Estimates for ideal, clean interfaces

formula & theory & remark & work of separation W$_{sep}$ [J/m²] \\
\hline
V$_{8}$N(100) on UO$_{3}$(110) & estimated r²SCAN+rVV10 & this method failed a lab check: work of separation & 3.61 \\
IrSi(011) on Zr$_{2}$Se(100) & estimated r²SCAN+rVV10 & - & 2.2 \\
P63/mmc Ti3AlC2(0001) on Fddd RuAl2(001) & estimated r²SCAN+rVV10 & this method failed a lab check: work of separation & 4.19 \\
Au(110) on Pt$_{2}$Si(100) & estimated r²SCAN+rVV10 & - & 3.01 \\
Na(110) on Ta-ended TaB2(0001) (aluminium diboride structure) & estimated r²SCAN+rVV10 & this method has passed no lab check, and failed one on pairs that react & 1.39 \\
Cu$_{2}$SnTe$_{3}$(010) on polar orthorhombic ZrO$_{2}$(110) & estimated r²SCAN+rVV10 & this method failed a lab check: work of separation & 0.5 \\
NbTe$_{4}$(100) on SnO$_{2}$(110) & estimated r²SCAN+rVV10 & this method failed a lab check: work of separation & 0.64 \\
Ti$_{2}$O(01$\bar{1}$1) on NbBO$_{4}$(110) & estimated r²SCAN+rVV10 & this method failed a lab check: work of separation & 2.45 \\
P6/mmm YSi2(10-11) on P63/mmc Ta3AlC2(0001) & estimated r²SCAN+rVV10 & - & 3.83 \\
LuPO$_{4}$(100) on Sm$_{2}$O$_{2}$S(0001) & estimated r²SCAN+rVV10 & - & 1.33 \\
LaPd$_{3}$(110) on Lu$_{2}$Ti$_{2}$O$_{7}$(110) & estimated r²SCAN+rVV10 & this method failed a lab check: work of separation & 1.4 \\
La(001) on TiSi-ended Ti5Si3(0001) (Mn5Si3 structure) & estimated r²SCAN+rVV10 & this method has passed no lab check, and failed one on pairs that react & 2.57 \\